Estimated by a model fitted to DFT

compound	system	method	migration enthalpy [eV]
3C-SiC	Cr(Si) diffusing via V(Si) with charge +1	estimated HSE06	6.21